Machine-learning estimates, not calculations

Calculations on Zr_i migration in α-quartz silicon(IV) oxide (charge state 0) with estimated r2SCAN yield a migration barrier of 0.88 eV.

Calculations on vacancy-mediated S diffusion on the C sublattice in 4H-carborundum (charge state +2) with estimated HSE06 yield a migration barrier of 4.7 eV.

With estimated r2SCAN, we obtain for Sb migration by the interstitial mechanism in Y3Al5O12 (space group Ia-3d) (garnet, charge +5) a migration barrier of 1.96 eV.

Calculations on Ta_i migration in ordered ferroelectric hafnium zirconate (charge state +5) with estimated r2SCAN yield a migration barrier of 2.37 eV.